- HgCd6Te7 (R3): ML-DFT (r2SCAN) electronic dielectric permittivity ε_el (r2SCAN meta-GGA) 8.2
- KPH2S2 (C2/c): ML-HSE06, on the structure from r2SCAN high-frequency dielectric constant (HSE06) 3.06
- YGe3N3 (P6322): ML-DFT (r2SCAN) optical dielectric constant 8.9
- BeCdTeS (I212121): ML-DFT (r2SCAN) electronic dielectric permittivity ε_el (r2SCAN meta-GGA) 6.58